Approximate values from a learned model for known or invented materials (not simulated directly).

[ML-r²SCAN with HSE06's shift] Ge6As16Sb46Se32 glass (at.%) (remark: a learned potential made the glass; this method failed a lab check): estimated Tauc gap = 0.54 eV